# Machine-learning estimates (not calculations)

[ML-r2SCAN] trigonal Nb₂MgO₆ (P-31c, #163): electronic contribution to the dielectric constant from r2SCAN = 4.70